Estimates, from a fitted model

# ML-estimated band gap [electron volts]; ML-estimated melting temperature T_m [K]
Cd1.96Li0.04BiBrO6 3.4, 984
NbO(SO4) 3.5, 977
Al0.6In1.4ZnS4 (Fd-3m) 2.6, 1401
Cr0.9Fe0.1C6O6 3.3, 746
CuZnAlS3 3.1, 1486
Ho0.22Lu0.78VO4 3.7, 2010
Cu0.1Cd0.9Cr2Se4 1.2, 1446
Ba2Nd2Fe4S11 0.60, 1481
Ba3SiAs2Se8 1.6, 1152
Li3Cd2VO6 3.3, 1251
RbSCl 2.7, 533
CuIn0.4Al0.6S2 2.4, 1425
TiGeO4 3.5, 1575
CuWSe4 0.9, 1019
K4Cu4Br10O (C2/c, no. 15) 1.7, 669
Ge0.1Zn0.9Se0.9S0.1 2.3, 1433
Ba5Sn2Sb6 (Pbam) 0.23, 1292
Y3Tl2Sb2F21 5.3, 829
LiSeF5 (Cc) 6.0, 429
Sb0.97Bi0.03SI 1.9, 694
MgRu2O5 0.63, 1649
CrTeI (C2/m) 0.8, 1108
CsFeSe2 1.0, 1123
CoRb0.1Ag0.9O2 1.3, 1512